formula & space group & system & method & remark & ionization potential [eV] \\
\hline
Sc2CBr2 & R-3m & (0001) surface, from the bulk band edges & ML-HSE & - & 6.19 \\
BaSi6N8 & Imm2 & (010) surface plane, from the bulk band edges & ML-HSE & - & 6.46 \\
RbNdGeS4 & P21 & (10-1) surface plane, from the bulk band edges & ML-HSE & 4f levels left out & 5.69 \\
Y2NiO3F2 & Cccm & (131) surface plane, from the bulk band edges & ML-r2SCAN+U & - & 5.84 \\
LiSe3O8 & P213 & (201) surface plane, from the bulk band edges & ML-HSE & - & 8.71 \\
lithium hexafluoroplumbate (Li2PbF6) & P-31m & (11-23) surface plane, from the bulk band edges & ML-r²SCAN & - & 10.68 \\
CaLaCuSe3 & Cmcm & (011) surface plane, from the bulk band edges & ML-r²SCAN & - & 5.60 \\
La4Ti3O12 & R-3 & (10-11) surface plane, from the bulk band edges & ML-HSE & - & 6.79 \\
SmMoO4Cl & C2/m & (110) surface plane, from the bulk band edges & ML-HSE & 4f levels left out & 9.17 \\
LaCuSe2 & P21/c & (011) surface, from the bulk band edges & ML-HSE & - & 5.21 \\
Mg2Zn2As2O & P63/mmc & (10-11) surface plane, from the bulk band edges & ML-r²SCAN & - & 3.97 \\
K(OH3)2OH2 & C2221 & (010) surface plane, from the bulk band edges & ML-HSE & - & 6.01 \\
Sr2HoNbO6 & Fm-3m & (111) surface plane, from the bulk band edges & ML-r²SCAN & 4f levels left out & 3.28 \\
Ba5Ru2N10 & P63/mmc & (10-10) surface plane, from the bulk band edges & ML-r²SCAN & - & 2.35 \\
CaVO2(AsO4) & P21/c & (011) surface plane, from the bulk band edges & ML-HSE & - & 8.73 \\
FrAm(SO4)2 & I-4m2 & (100) surface plane, from the bulk band edges & ML-r²SCAN & - & 6.09 \\